Approximate values from a learned model for real and hypothetical materials (not calculations).

Calculations on P-3m1 MgBr2(0001) on P4/nmm BaZrN2(001) with ML-r2SCAN+rVV10 (remark: this method failed a lab check) yield a work of separation of 0.25 J/m². With ML-r2SCAN+rVV10, we obtain for I41/a SrWO4(112) on P-1 In4Sn3O12(001) (remark: this method failed a lab check) a work of separation of 1.25 J/m². With ML-r2SCAN+rVV10, we obtain for Fd-3m MgAl2O4(110) on P-4m2 AlInAs2(100) [zincblende (110)] (remark: this method failed a lab check) a work of separation of 1.44 J/m². Calculations on F-43m BP(111)B on P63/mmc Ru(0001) with ML-r2SCAN+rVV10 (remark: this method failed a lab check) yield a work of separation of 3.94 J/m². With ML-r2SCAN+rVV10, we obtain for hcp lutetium(0001) grown on cubic zirconium carbide (100) (remark: this method failed a lab check) a work of separation of 2.95 J/m². Calculations on tetragonal Cu2CdSiTe4(103) grown on perovskite yttrium scandate (100) with ML-r2SCAN+rVV10 (remark: this method failed a lab check) yield a work of separation of 0.78 J/m². Calculations on hexagonal scandium diboride (0001) grown on cubic silicon(111) with ML-r2SCAN+rVV10 (remark: this method failed a lab check) yield a work of separation of 4.05 J/m². Calculations on orthorhombic iron diphosphide (101) grown on rhombohedral germanium telluride (11-20) with ML-r2SCAN+rVV10 (remark: this method failed a lab check) yield a work of separation of 1.52 J/m². With ML-r2SCAN+rVV10, we obtain for cubic zinc selenide (110) grown on tetragonal BST50(110) [perovskite (100)], coincidence cell 2 (remark: this method failed a lab check) a work of separation of 0.57 J/m². With ML-r2SCAN+rVV10, we obtain for orthorhombic YGe(010) grown on monoclinic titanium trisulfide (001) (remark: this method failed a lab check) a work of separation of 1.93 J/m². With ML-r2SCAN+rVV10, we obtain for hexagonal vanadium phosphide (10-10) grown on rhombohedral magnesium titanate (10-14) (remark: this method failed a lab check) a work of separation of 0.89 J/m². Calculations on P-4m2 InGaSb2(112) [zincblende (110)] on F-43m CdSe(100), fit 3 with ML-r2SCAN+rVV10 (remark: this method failed a lab check) yield a work of separation of 0.75 J/m². With ML-r2SCAN+rVV10, we obtain for Pm-3m TmTl(100) on P4/nmm CaHCl(001) (remark: this method failed a lab check) a work of separation of 0.59 J/m². Calculations on tetragonal zirconia(101) grown on cubic cadmium sulfide (100) with ML-r2SCAN+rVV10 (remark: this method failed a lab check) yield a work of separation of 0.73 J/m². Calculations on hexagonal beryllium oxide (0001)A grown on chalcopyrite copper indium telluride (001) with ML-r2SCAN+rVV10 (remark: this method failed a lab check) yield a work of separation of 0.77 J/m². Calculations on Cmcm YSi(111) on Pm-3m HoRh(111) with ML-r2SCAN+rVV10 (remark: this method failed a lab check) yield a work of separation of 3.04 J/m².